Machine-learning estimates for real and hypothetical materials (not simulated directly).

amorphous C67Si25N8 at 2.129 g/cm³ by ML-r²SCAN+rVV10 (remark: a learned potential made the glass) → formation energy per atom (E_form) 0.40 eV per atom
CoNb glass (atomic ratio Co:Nb = 91:9) by ML-r²SCAN (remark: a learned potential made the glass) → formation energy per atom (E_form) 0.10 eV per atom
Hf₁₆.₉Zr₉.₆Y₆.₅Ti₁.₄O₆₅.₆ glass by ML-r²SCAN+rVV10 (remark: a learned potential made the glass) → formation energy per atom (E_form) -3.74 eV per atom
amorphous Y64Si36 by ML-r²SCAN (remark: a learned potential made the glass) → formation energy per atom (E_form) -0.53 eV per atom
In₁₅.₆Mg₈.₉Sn₇W₅.₆O₆₃ glass by ML-r²SCAN+rVV10 (remark: a learned potential made the glass) → formation energy per atom (E_form) -2.09 eV per atom
Al–Mg–O–N glass (41.1 at.% Al, 7.8 at.% Mg, 14.3 at.% O and 36.8 at.% N) by ML-r²SCAN+rVV10 (remark: a learned potential made the glass) → formation energy per atom (E_form) -1.82 eV per atom
ZrNiN glass (atomic ratio Zr:Ni:N = 72:7:21) by ML-r²SCAN (remark: a learned potential made the glass) → formation energy per atom (E_form) -0.71 eV per atom
amorphous Ti69W31 by ML-r²SCAN (remark: a learned potential made the glass) → formation energy per atom (E_form) 0.17 eV per atom
Si–Bi–Zr–O–N glass (17.4 at.% Si, 15.5 at.% Bi, 5.8 at.% Zr, 44.8 at.% O and 16.6 at.% N) by ML-r²SCAN+rVV10 (remark: a learned potential made the glass) → formation energy per atom (E_form) -2.07 eV per atom
amorphous Ge29Ag47Sn24 by ML-r²SCAN+rVV10 (remark: a learned potential made the glass) → formation energy per atom (E_form) 0.20 eV per atom
Si₂₆.₂P₃La₂Hf₂O₆₆.₈ glass by ML-r²SCAN+rVV10 (remark: a learned potential made the glass) → formation energy per atom (E_form) -3.00 eV per atom
ZrCoB glass (atomic ratio Zr:Co:B = 56:17:27) by ML-r²SCAN (remark: a learned potential made the glass) → formation energy per atom (E_form) -0.24 eV per atom
Te–Y–Hf–O–N glass (17.3 at.% Te, 9.8 at.% Y, 9 at.% Hf, 56.8 at.% O and 7 at.% N) by ML-r²SCAN+rVV10 (remark: a learned potential made the glass) → formation energy per atom (E_form) -2.40 eV per atom
amorphous In92Ta8 oxynitride with 81% N by ML-r²SCAN+rVV10 (remark: a learned potential made the glass) → formation energy per atom (E_form) -0.63 eV per atom
Zn₄₁.₅Al₆.₈O₅₁.₇ glass by ML-r²SCAN+rVV10 (remark: a learned potential made the glass) → formation energy per atom (E_form) -1.81 eV per atom
amorphous C77Si20N3 at 2.812 g/cm³ by ML-r²SCAN+rVV10 (remark: a learned potential made the glass) → formation energy per atom (E_form) 0.48 eV per atom
GeSbTeSe glass (atomic ratio Ge:Sb:Te:Se = 27:8:48:17) by ML-r²SCAN+rVV10 (remark: a learned potential made the glass) → formation energy per atom (E_form) -0.01 eV per atom
La₁₄.₂Ti₁₃.₅Ta₆.₉O₆₅.₅ glass by ML-r²SCAN+rVV10 (remark: a learned potential made the glass) → formation energy per atom (E_form) -3.51 eV per atom
Zr₁₅.₁P₁₁.₃Te₅O₆₈.₆ glass by ML-r²SCAN+rVV10 (remark: a learned potential made the glass) → formation energy per atom (E_form) -2.82 eV per atom
Zn₁₉Si₉.₅Ta₉.₅O₆₁.₉ glass by ML-r²SCAN+rVV10 (remark: a learned potential made the glass) → formation energy per atom (E_form) -2.45 eV per atom
Hf₁₈Ca₁₇.₆Zr₃.₅O₆₀.₈ glass by ML-r²SCAN+rVV10 (remark: a learned potential made the glass) → formation energy per atom (E_form) -3.56 eV per atom
amorphous Sb43Zn42Si15 oxide by ML-r²SCAN+rVV10 (remark: a learned potential made the glass) → formation energy per atom (E_form) -1.80 eV per atom
GeSbSe glass (atomic ratio Ge:Sb:Se = 51:15:34) by ML-r²SCAN+rVV10 (remark: a learned potential made the glass) → formation energy per atom (E_form) -0.02 eV per atom
amorphous B₁₀Co₇₇P₁₃ by ML-r²SCAN (remark: a learned potential made the glass) → formation energy per atom (E_form) -0.05 eV per atom
Bi₂₅.₂Si₉.₂Sc₃.₈O₆₁.₈ glass by ML-r²SCAN+rVV10 (remark: a learned potential made the glass) → formation energy per atom (E_form) -2.02 eV per atom
amorphous Zr81Lu19 by ML-r²SCAN (remark: a learned potential made the glass) → formation energy per atom (E_form) 0.11 eV per atom
Hf₃₂.₇₈Al₀.₆₇O₆₆.₅₆ glass by ML-r²SCAN+rVV10 (remark: a learned potential made the glass) → formation energy per atom (E_form) -3.72 eV per atom
amorphous Si56Mg44 oxynitride with 32% N by ML-r²SCAN+rVV10 (remark: a learned potential made the glass) → formation energy per atom (E_form) -2.36 eV per atom
amorphous Zr53Si34Y13 oxide by ML-r²SCAN+rVV10 (remark: a learned potential made the glass) → formation energy per atom (E_form) -3.44 eV per atom
amorphous Fe49B43Mo8 by ML-r²SCAN (remark: a learned potential made the glass) → formation energy per atom (E_form) -0.03 eV per atom
amorphous Nb67Bi29Si4 oxide by ML-r²SCAN+rVV10 (remark: a learned potential made the glass) → formation energy per atom (E_form) -2.53 eV per atom
Si–La–O–N glass (35.9 at.% Si, 2.7 at.% La, 32.5 at.% O and 28.9 at.% N) by ML-r²SCAN+rVV10 (remark: a learned potential made the glass) → formation energy per atom (E_form) -2.04 eV per atom